Estimated by a model fitted to DFT

[ML-predicted r2SCAN+rVV10] face-centered cubic Th(111)/hexagonal Nd(0001) junction: work of separation (WoS) = 1.97 J/m²
[ML-predicted r2SCAN+rVV10] cubic RuAl(100)/hexagonal BN(0001) junction (remark: this method failed a lab check: work of separation): work of separation (WoS) = 1.48 J/m²
[ML-predicted r2SCAN+rVV10] Fm-3m CrN(100) on Pm-3m CsCl(100): work of separation (WoS) = 0.48 J/m²
[ML-predicted r2SCAN+rVV10] Ga(010) deposited on WO3(−101) (remark: this method failed a lab check: a work of adhesion's change between two substrates): interfacial cleavage energy = 0.89 J/m²
[ML-predicted r2SCAN+rVV10] hexagonal Re(0001)/cubic Nb3Pt(100) junction: work of separation (WoS) = 4.99 J/m²
[ML-predicted r2SCAN+rVV10] Pnma Nb2C(100) on Pm-3m YB6(110): work of separation (WoS) = 3.44 J/m²
[ML-predicted r2SCAN+rVV10] cubic ScS(100)/orthorhombic BaI2(100) junction (remark: this method failed a lab check: work of separation): work of separation (WoS) = 0.39 J/m²
[ML-predicted r2SCAN+rVV10] P-43m Cu3TaSe4(100) on Pbca PdS2(001): work of separation (WoS) = 0.58 J/m²
[ML-predicted r2SCAN+rVV10] cubic AlP(110)/orthorhombic K2SO4(001) junction: work of separation (WoS) = 0.52 J/m²
[ML-predicted r2SCAN+rVV10] cubic V3Ge(110)/hexagonal Co(10-10) junction: work of separation (WoS) = 4.64 J/m²
[ML-predicted r2SCAN+rVV10] face-centered cubic Ac(100)/trigonal CaMg2Bi2(0001) junction (remark: this method failed a lab check: work of separation): work of separation (WoS) = 1.28 J/m²
[ML-predicted r2SCAN+rVV10] tetragonal Pd4S(001)/cubic BaSe(100) junction (remark: this method failed a lab check: work of separation): work of separation (WoS) = 1.42 J/m²
[ML-predicted r2SCAN+rVV10] hexagonal Be(0001)/hexagonal BN(0001) junction (remark: this method failed a lab check: work of separation): work of separation (WoS) = 0.4 J/m²
[ML-predicted r2SCAN+rVV10] CsCl-type PrMg(100)/cubic AgBr(100) junction (remark: this method failed a lab check: work of separation): work of separation (WoS) = 1.96 J/m²
[ML-predicted r2SCAN+rVV10] B2 PrHg(110)/rhombohedral Ba2NF(10-14) junction (remark: this method failed a lab check: work of separation): work of separation (WoS) = 1.14 J/m²
[ML-predicted r2SCAN+rVV10] cubic Laves phase LuIr2(100)/tetragonal ZnGa2S4(100) junction (remark: this method failed a lab check: work of separation): work of separation (WoS) = 1.83 J/m²